# ML estimates (not calculations)

Calculations on Au5Ga3 (P4/mmm) with ML-DFT (r2SCAN) yield a reflectance (550 nm) of 73.4 %.